crystal & space group & method & bulk elastic modulus [GPa] \\
\hline
SrBi2YTe4 & P2/m, #10 & ML-r2SCAN+rVV10 & 42.6 \\